Machine-learning estimates, not calculations

ML-predicted r²SCAN+rVV10 predicts that I-4 Cu2ZnSnSe4(001) on I-42d ZnSnP2(100) has a separation work of 0.6 J m⁻².
ML-predicted r²SCAN+rVV10 gives NaRhO2(0001) (R-3m) on top of ZnO(0001)B (P6_3mc) a separation work of 2.1 J m⁻².
ML-predicted r²SCAN+rVV10 predicts that SrNbO3(010) (Pnma) on top of ZnGa2Se4(001) (I-4) (remark: this method failed a lab check: work of separation) has a separation work of 1.8 J m⁻².
ML-predicted r²SCAN+rVV10 gives NbRu(101) (P4/mmm) on top of Zn2SnO4(001) (Imma) [spinel (100)] (remark: this method failed a lab check: work of separation) a separation work of 3 J m⁻².
ML-predicted r²SCAN+rVV10 predicts that TiRu(110) (Pm-3m) on top of Cu2O(110) (Pn-3m) (remark: this method failed a lab check: work of separation) has a separation work of 3.1 J m⁻².
ML-predicted r²SCAN+rVV10 gives Pbam Ru5Si3(010) on I4/mmm TiAl3(112) a separation work of 3.9 J m⁻².
ML-predicted r²SCAN+rVV10 gives I41md NbP(001) on Fm-3m Mg2Ge(111) (remark: this method failed a lab check: work of separation) a separation work of 2.1 J m⁻².
ML-predicted r²SCAN+rVV10 predicts that Al(100) (Fm-3m) on top of TaNi2(112) (I4/mmm) has a separation work of 4.6 J m⁻².
ML-predicted r²SCAN+rVV10 predicts that In(110) (I4/mmm) on top of NbGe2(10-11) (P6_222) has a separation work of 1.7 J m⁻².
ML-predicted r²SCAN+rVV10 gives P63/mmc Cr2AlC(0001) on I4/mcm Mo5Ge3(101) a separation work of 5 J m⁻².
ML-predicted r²SCAN+rVV10 gives TiC(100) (Fm-3m) on top of LaAsTe(101) (Pnma) (remark: this method failed a lab check: work of separation) a separation work of 0.6 J m⁻².